{"formula": "La4Al6ZnFe5", "sg": "P-3m1", "xc": "ML-r2SCAN", "plasma frequency [eV]": 2.0}
{"formula": "Ca5La3", "sg": "Cm", "xc": "ML-r2SCAN", "plasma frequency [eV]": 1.2}
{"formula": "La4CoIn3", "sg": "P4/mmm", "xc": "ML-r2SCAN", "plasma frequency [eV]": 3.1}
{"formula": "Nb6CrCu", "sg": "Pm-3", "xc": "ML-r2SCAN", "plasma frequency [eV]": 3.3}
{"formula": "ZrZn9Fe2Co5Ir2", "sg": "Pccm", "xc": "ML-r2SCAN", "plasma frequency [eV]": 2.8}
{"formula": "Mg2Ga3Sn3PdPt", "sg": "P3m1", "xc": "ML-r2SCAN", "plasma frequency [eV]": 5.1}
{"formula": "Ba2AuAl4Si3", "sg": "P-4m2", "xc": "ML-r2SCAN", "plasma frequency [eV]": 3.7}
{"formula": "Y3Ni4Au2", "sg": "P-3m1", "xc": "ML-r2SCAN", "plasma frequency [eV]": 3.3}